{"formula": "tetragonal Ti16N15", "sg": "No. 123", "xc": "ML-r2SCAN", "heat of formation with spin-orbit effects included [eV per atom]": -1.9}
{"formula": "Cs2Rh12P7", "sg": "C2", "xc": "ML-r2SCAN", "solar absorptance of an opaque sample [%]": 46}
{"formula": "Sc2Ti4V3Pd9", "sg": "P-3m1", "xc": "ML-r2SCAN", "lowest energy among non-FM spin configurations, referenced to FM [meV per magnetic atom]": -45}
{"formula": "trigonal Rb3Bi2Br9", "sg": "No. 164", "case": "Br-site vacancy, in the growth that favours it most", "xc": "ML-r2SCAN+rVV10 with HSE06 band edges", "remark": "further charges may be stable", "formation energy E_f of the defect with charge 0 for a Fermi level at the top of the valence band [eV]": 1.2}